Surrogate-model predictions for known or invented materials (not calculations)

[ML-r2SCAN+U and HSE06] monoclinic Cr(ScF4)2 (C2/c): vibrational frequency with the highest IR intensity = 453 cm⁻¹
[ML-r2SCAN] CsFePO4 (P21): vibrational frequency with the highest IR intensity = 1056 cm⁻¹
[ML-r2SCAN+U and HSE06] triclinic CaFe2(V2O7)2 (P-1): vibrational frequency with the highest IR intensity = 745 cm⁻¹
[ML-r2SCAN] tetragonal Zn2SnSiP4 (I-4): vibrational frequency with the highest IR intensity = 448 cm⁻¹